a bcc Li (100)/rhombohedral Pd₂₀Te₇ (01-12) junction was studied in ML-r2SCAN+rVV10 (remark: this method failed a lab check), where its interfacial work of separation equals 2.28 J/m2.